Crystal  Symmetry  System  Theory  E_vac − E_VBM [eV]
NaTh2Si6N11  P4bm  (110) surface  ML-DFT-r2SCAN  3.67
RbYIn2Te2S3(101) slab  P-1  -  ML-r2SCAN+rVV10  5.36
CaY2Ag2O5(011) slab  P21/c  -  ML-DFT-r2SCAN  4.84
HfSiC2(110) slab  I-42d  -  ML-DFT-r2SCAN  4.52